Rough figures, taken from calculations and perturbed at random

wurtzite AlN, Ti incorporated on the Al sublattice (Ti(Al)) by approximate HSE06 => (0/−) CTL above the VBM 5 eV